formula; method; remark; Young's modulus [GPa]
amorphous Ge26S35Te39; ML-r2SCAN+rVV10; a learned potential made the glass; 18.3
amorphous Zr52Al48 alloy; ML-r2SCAN meta-GGA; "a learned potential made the glass; the modulus is about 15% above a fully relaxed glass's"; 111
a-SiO2-P2O5-CaO-B2O3 (molar ratio 61.3:13.3:23.1:2.3); ML-r2SCAN+rVV10; a learned potential made the glass; 57
a-C0.5H0.5 (mass density 2.018 g cm⁻³); ML-r2SCAN+rVV10; a learned potential made the glass; 181